Neural-network predictions for real and hypothetical materials.

Compound  Symmetry  Functional  Estimated band gap [eV]
monoclinic K<sub>2</sub>ZrSi<sub>2</sub>O<sub>7</sub>  P2<sub>1</sub>/c, #14  ML-GW (G0W0@r2SCAN)  7.8